Estimates, from a fitted model

# ML-estimated band gap [electron-volts]; ML-estimated highest zone-centre phonon frequency [meV]; ML-estimated linear thermal expansion coefficient [10⁻⁶ K⁻¹]
InGeS3 (P-31m) 2.17 51.0 11.8
BaSrSi3SnN4O4 3.90 133 7.5
AsZn2BiO6 3.04 108 8.8
Dy2Te0.15Se2.85 1.69 26.7 11.5
Sb0.04As1.96Se3 1.84 34.2 23.0
TiSO 1.18 74.5 12.2
Ru6H2O13 0.58 163 8.1
CuAl0.3Ga0.7Te2 1.46 38.0 9.3
Zr6P13N20 2.82 133 7.0
Sb1.96Nb0.04PbO6 3.55 86.3 8.2
Si0.3Ge0.7C 2.68 108 3.3
Rb3Sb2Cl9 (Pnma) 2.79 38.3 34.3
CaFe2Ti3O10 1.95 97.0 9.3
BaAg2Te4Si 1.30 42.0 15.8
Cs2SiTe3 1.95 50.4 30.5
BS3 2.61 118 20.9
Rb2Tl4Ag4Te9 (C2/m) 0.40 19.6 25.8
Nd2NbTl3TeS6 1.23 46.3 16.1
Mg(Ga15S23)2 3.10 51.4 9.3
Cd0.9Sc0.1HgS2 1.81 42.0 4.9
BaCuF7 2.40 72.7 19.9
Sr3In1.95Al0.05P4 1.40 41.2 12.4
YHfAgTe4 0.54 23.4 10.9
CaAl2O2S2 5.13 91.2 9.8